Machine-learning estimates (not first-principles results).

La₀.₅Bi₀.₅GaO₃/K₀.₅Ag₀.₅Ta₀.₅Nb₀.₅O₃ heterostructure, coherently strained to (001)-oriented SrTiO₃ by an ML model of a dielectric-dependent hybrid+SOC (remark: this method failed a lab check) -> hole barrier from the first layer into the second 0.30 eV
rhombohedral Ga₂Sr₃O₆(101̄1) (R3) by ML-r²SCAN -> surface energy 1.00 J/m2
MoScN2 (P4/mmm), (110) surface by ML-r²SCAN -> surface energy 1.25 J/m2
Cu2SnTaTe5 (P21/m), (10-1) surface by ML-r2SCAN+rVV10 -> work function 4.79 eV
non-crystalline SiO₂–Al₂O₃–Ta₂O₅ (89.5 mol% SiO₂, 6.6 mol% Al₂O₃, 3.9 mol% Ta₂O₅) by an ML model of a learned potential -> density 2.56 g/cm³
tetragonal ordered Mg₀.₂₅Hg₀.₂₅Zn₀.₅S (I4̄2m), Li substitutional on Hg by ML-HSE (remark: further charges may be stable) -> transition level above valence band (0/-1) 0.25 eV
NaPtNbO5 (P21/c) by ML-r²SCAN -> electronic permittivity 6.12
rhombohedral TcZrPb₂O₆ (R3) by ML-r2SCAN+U -> formation energy -2.16 eV/atom